Estimated by a model fitted to DFT

Formula & Case & Method & Remark & +1/0 ionization level above the VBM [eV] \\
\hline
tetragonal GeO2 & As_Ge-K_Ge complex & ML-estimated HSE06 & shallow levels aren't counted & 0.65 \\